Properties predicted by machine learning for possibly hypothetical materials (not simulated directly):

LuAgO2 in I41/amd by ML-r2SCAN meta-GGA => formation energy -2.37 eV per atom
AlNbTi₄ in P3m1, No. 156 by ML-r2SCAN meta-GGA => bulk modulus K 124 GPa
Ac₈N₃OS₃ in R3̄m, No. 166 by ML-r2SCAN meta-GGA => estimated bandgap 0.00 eV
GeIn₂O₆Zn in R3, No. 146 by ML-r2SCAN meta-GGA => static dielectric constant κ 13.9
NaLiNb2B3N3 in Cmcm, (010) surface by ML-r2SCAN meta-GGA => γ_surf 0.56 J/m^2
AsHg₄Na₄O₁₆P₃ in P1̄, No. 2 by ML-r2SCAN meta-GGA => bulk modulus K 51.3 GPa
Zr solute in hcp Co at 450 K by ML-r2SCAN meta-GGA => free energy of grain boundary segregation -0.91 eV
Hf3Cu15B6Mo2N4 in P3m1 by ML-r2SCAN meta-GGA => bulk modulus K 207 GPa
CoO₉V₃ in C2/c, No. 15, (001)-oriented surface, from the bulk band edges by ML-r2SCAN meta-GGA => ionization potential 8.28 eV
K₄NSn in C2/m, No. 12 by ML-r2SCAN+rVV10 => formation energy -0.15 eV per atom
amorphous Si91Ta9 oxynitride with 12% N by ML-r2SCAN meta-GGA (remark: a learned potential made the glass) => form. energy -2.63 eV per atom
HfGaAs amorphous alloy (atomic ratio Hf:Ga:As = 63:15:22) by ML-r2SCAN with HSE06's shift (remark: a learned potential made the glass; this method failed a lab check) => estimated Tauc band gap 2.73 eV
CdP₂O₆ (cadmium metaphosphate) in C2/c, No. 15 by ML-r2SCAN meta-GGA (remark: without LO-TO splitting) => highest-frequency Γ mode without LO–TO splitting 1297 1/cm
Be₄O₇Pb₂ in P6₃mc, No. 186 by ML-r2SCAN and HSE06 => static dielectric constant κ 25.2
CdSn₂ in P3̄m1, No. 164, (011̄1)-oriented surface by ML-r2SCAN+rVV10 => workfunction 4.15 eV
CoMoO₁₃S₄ in P4/mcc, No. 124, (100)-oriented surface, from the bulk band edges by ML-r2SCAN+U => ionization potential 7.92 eV
I4₁md niobium arsenide (001)/P4₂/mnm magnesium tantalate (101) contact by ML-r2SCAN+rVV10 with HSE06 band edges (remark: this method failed a lab check) => n-SBH 0.57 eV
BaInN₅P₂ in P2₁2₁2₁, No. 19 by ML-r2SCAN+rVV10 => bulk modulus K 117 GPa
Na₂SiO₃ (disodium metasilicate) in P2₁2₁2₁, No. 19 by ML-r2SCAN meta-GGA => average electron effective mass 0.48 mₑ
P6₃/mmc Ti₂AlC (0001)/F4̄3m NbRuBi (110) contact by ML-r2SCAN+rVV10 with HSE06 band edges (remark: this method failed a lab check) => n-SBH 0.31 eV
MgCa4O5 in I4/m by ML-r2SCAN meta-GGA => effective mass of a hole (m*h) 1.80 mₑ
ZnₓCd₁₋ₓSe (x = 0.0625)–InₓGa₁₋ₓP (x = 0.375) heterointerface (substrate: GaSb(110)) by ML-HSE06 with spin–orbit coupling (remark: this method failed a lab check) => ΔEc (second layer relative to the first layer) -0.04 eV
B₃Ba₄KO₉ in Ama2, No. 40, O vacancy by ML-DD-RSH-CAM (remark: further charges may be stable) => charge-state transition level (-/0) referenced to the VBM 6.97 eV
SrCa2F6 in P-31m, at 300 K by ML-r2SCAN+U => lattice thermal conductivity κl in the absence of isotopic disorder 3.9 W/m·K